Surrogate-model predictions

{"compound": "w-AlN", "system": "substitutional arsenic impurity at the nitrogen site adjacent to a substitutional germanium impurity at the aluminum site", "method": "estimated hybrid DFT (HSE06)", "binding energy for As(N)^+1 + Ge(Al)^+1 ⇌ (As(N)-Ge(Al))^+2 (positive = bound) [eV]": -0.27}
{"compound": "ordered Hf0.5Zr0.5O2", "space_group": "#7", "system": "substitutional silicon impurity at the zirconium site adjacent to a fluorine interstitial defect, an ordered alloy", "method": "ML-predicted hybrid DFT (HSE06)", "binding energy for Si(Zr)^+1 + F(i)^0 ⇌ (Si(Zr)-F(i))^+1 (positive = bound) [eV]": 0.64}
{"compound": "theta-Al2O3", "space_group": "C2/m", "system": "N on O's site next to Sn on Al's site", "method": "estimated hybrid DFT (HSE06)", "binding energy for neutral defects (positive = bound) [eV]": 4.02}
{"compound": "monoclinic HfO2", "space_group": "P21/c", "system": "P on O's site next to Sc on Hf's site", "method": "ML-predicted hybrid DFT (HSE06)", "binding energy for EF = Ev + Eg/2 (positive = bound) [eV]": -0.16}
{"compound": "3C-SiC", "space_group": "F-43m", "system": "Cl on C's site next to interstitial Na", "method": "ML-predicted hybrid DFT (HSE06)", "binding energy for Cl(C)^+1 + Na(i)^+1 + 2 e⁻ ⇌ (Cl(C)-Na(i))^0 (positive = bound) [eV]": 0.36}
{"compound": "zinc-blende GaAs", "space_group": "F-43m", "system": "As on Ga's site next to Y on Ga's site", "method": "ML-hybrid DFT (HSE06)", "binding energy for As(Ga)^+1 + Y(Ga)^0 ⇌ (As(Ga)-Y(Ga))^+1 (positive = bound) [eV]": 0.1}
{"compound": "Si-I", "system": "carbon on a lattice site adjacent to a potassium interstitial defect", "method": "surrogate hybrid DFT (HSE06)", "binding energy for C(Si)^0 + K(i)^+1 + 2 e⁻ ⇌ (C(Si)-K(i))^-1 (positive = bound) [eV]": -0.13}
{"compound": "wurtzite GaN", "system": "substitutional fluorine impurity at the nitrogen site adjacent to a substitutional selenium impurity at the nitrogen site", "method": "estimated hybrid DFT (HSE06)", "binding energy for EF = Ev + Eg/2 (positive = bound) [eV]": -0.75}